Machine-learning estimates, not calculations

P63/mmc InGaO3(0001) on R-3m YOF(0001); surrogate r2SCAN+rVV10; work of separation W$_{sep}$ 0.85 J m⁻²
cubic MgAu(110)/rhombohedral Fe$_{2}$O$_{3}$(10-11) interface; surrogate r2SCAN+rVV10 (remark: this method failed a lab check: work of separation); work of separation W$_{sep}$ 2.23 J m⁻²